Surrogate-model predictions for possibly hypothetical materials (not calculations)

With ML-r²SCAN, we obtain for Y3Rh2Ga9 (#12) a plasma frequency of 2.97 eV.

With ML-r²SCAN, we obtain for HfMn3Co6Sb2As3 (#129) a plasma frequency of 2.84 eV.

With ML-r²SCAN, we obtain for NiFeCuSi2 (#119) a plasma frequency of 3.59 eV.

Calculations on La3Ti5TlB10 (Imm2) with ML-r²SCAN yield a plasma energy in r2SCAN of 2.44 eV.